Machine-learning estimates, not calculations

| Compound | Method | Remark | Work of separation W_sep [J m⁻²] |
|---|---|---|---|
| LiTl(110) (Pm-3m) deposited on NiMnSb(111) (F-43m) | surrogate r²SCAN+rVV10 | - | 1.86 |
| MgCu2(100) (Fd-3m) deposited on PtTe2(0001) (P-3m1) | surrogate r²SCAN+rVV10 | - | 1.29 |
| LuMg(110) (Pm-3m) deposited on Ga2Se3(010) (Cc) | surrogate r²SCAN+rVV10 | this method failed a lab check: work of separation | 2.18 |
| ZrTe2(0001) (P-3m1) deposited on CdS(10-10) (P63mc) | surrogate r²SCAN+rVV10 | this method failed a lab check: work of separation | 0.33 |
| C2/m Ni3Sn4(100) on Pm-3m YMg(110) | surrogate r²SCAN+rVV10 | - | 2.91 |
| CuAu3(111) (Pm-3m) deposited on Ta5Ge3(110) (I4/mcm) | surrogate r²SCAN+rVV10 | - | 3.64 |
| HfSi(001) (Pnma) deposited on Cu2ZnGeSe4(101) (I-42m) | surrogate r²SCAN+rVV10 | this method failed a lab check: work of separation | 1.69 |
| I4/m Ti5Se4(100) on Immm Sr2PdO3(001) | surrogate r²SCAN+rVV10 | this method failed a lab check: work of separation | 0.27 |
| CuSe2(001) (Pnnm) deposited on MoGe2(001) (Pnma) | surrogate r²SCAN+rVV10 | - | 2.4 |
| Bi2S3(100) (Pnma) deposited on Rb2Se(110) (Fm-3m) | surrogate r²SCAN+rVV10 | - | 0.45 |
| NiGe(101) (Pnma) deposited on Ca2SiO4(100) (Pnma) | surrogate r²SCAN+rVV10 | this method failed a lab check: work of separation | 0.76 |
| BaS(100) (Fm-3m) deposited on ZnSnSb2(100) (I-42d) | surrogate r²SCAN+rVV10 | - | 0.28 |
| CoSn(0001) (P6/mmm) deposited on SrMg2Sb2(0001) (P-3m1) | surrogate r²SCAN+rVV10 | this method failed a lab check: work of separation | 1.63 |
| LaGa2(10-12) (P6/mmm) deposited on NdTe(100) (Fm-3m) | surrogate r²SCAN+rVV10 | - | 1.4 |
| P-6m2 MoC(10-10) on Im-3m W(100) | surrogate r²SCAN+rVV10 | - | 6.16 |
| TaMoN(001) (P4/nmm) deposited on LaRu2(100) (Fd-3m) | surrogate r²SCAN+rVV10 | - | 2.11 |
| YbHg(111) (Pm-3m) deposited on BaAl2O4(10-10) (P6322) | surrogate r²SCAN+rVV10 | this method failed a lab check: work of separation | 1.96 |
| P63/mmc Ta2AlC(0001) on Pm-3m TiRe(100) | surrogate r²SCAN+rVV10 | - | 5.96 |
| R32 Ni3Se2(01-12) on P63/mmc Pt2Si3(0001) | surrogate r²SCAN+rVV10 | - | 1.02 |
| MgAl2Se4(0001) (R-3m) deposited on Rb2PtCl6(111) (Fm-3m) | surrogate r²SCAN+rVV10 | - | 0.23 |
| CuS(0001) (P63/mmc) deposited on PtCoO2(0001) (R-3m) | surrogate r²SCAN+rVV10 | - | 3.37 |
| VP(10-10) (P63/mmc) deposited on TbHg(111) (Pm-3m) | surrogate r²SCAN+rVV10 | - | 2.55 |
| ScSb(100) (Fm-3m) deposited on Rh(110) (Fm-3m) | surrogate r²SCAN+rVV10 | - | 3.12 |
| BaZrO3(100) (Pm-3m) deposited on ZrSiO4(100) (I41/amd) | surrogate r²SCAN+rVV10 | - | 1.01 |
| YAg(110) (Pm-3m) deposited on Zr2Se(110) (Pnnm) | surrogate r²SCAN+rVV10 | - | 2.15 |
| LaTe(100) (Fm-3m) deposited on HfS2(0001) (P-3m1) | surrogate r²SCAN+rVV10 | this method failed a lab check: work of separation | 1.16 |
| CoPt(100) (P4/mmm) deposited on Bi2Al4O9(001) (Pbam) | surrogate r²SCAN+rVV10 | this method failed a lab check: work of separation | 0.99 |
| NiSb(10-10) (P63/mmc) deposited on HfB2(10-11) (P6/mmm) | surrogate r²SCAN+rVV10 | - | 1.61 |
| SrNbO3(100) (Pnma) deposited on Pd(100) (Fm-3m) | surrogate r²SCAN+rVV10 | - | 3.22 |
| TlErS2(0001) (R-3m) deposited on CdF2(111) (Fm-3m) | surrogate r²SCAN+rVV10 | - | 0.33 |
| Li(110) in contact with YF3(111) | surrogate r²SCAN+rVV10 | this method failed a lab check: a work of adhesion's change between two substrates | 1.04 |
| Fm-3m Ir(100) on P42/mnm TiO2(100) | surrogate r²SCAN+rVV10 | this method failed a lab check: work of separation | 1.33 |